a-HfYZrON (15.8 at.% Hf, 14.7 at.% Y, 7.2 at.% Zr, 51.1 at.% O and 11.2 at.% N) | ML-r²SCAN with HSE06's shift (remark: a learned potential made the glass; this method failed a lab check) | estimated optical band gap Eg from the Tauc plot: 3.86 eV